Surrogate-model predictions

ML-predicted r²SCAN+rVV10 predicts that tetragonal LaCuOSe (100) grown on cubic CdSe (110) has a work of separation of 0.56 J/m². ML-predicted r²SCAN+rVV10 gives cementite-type Cr$_{3}$C (010) grown on rhombohedral Th$_{3}$N$_{4}$ (0001) (remark: this method failed a lab check: work of separation) a work of separation of 3.54 J/m². ML-predicted r²SCAN+rVV10 gives orthorhombic ScGe (111) grown on cubic Yb (111) a work of separation of 1.85 J/m². ML-predicted r²SCAN+rVV10 gives Fm-3m LaSe(100) on P42/mnm IrO2(110) a work of separation of 3.62 J/m². ML-predicted r²SCAN+rVV10 gives cubic GaAs (111)B grown on tetragonal Ag$_{2}$BaGeS$_{4}$ (100) a work of separation of 0.62 J/m². ML-predicted r²SCAN+rVV10 gives cubic SiC$_{2}$N$_{4}$ (100) grown on cubic KZnF$_{3}$ (100) a work of separation of 0.75 J/m².